compound & symmetry & system & method & IP [eV] \\
\hline
YSSe & #62 & (100) face & ML-r²SCAN & 5.83 \\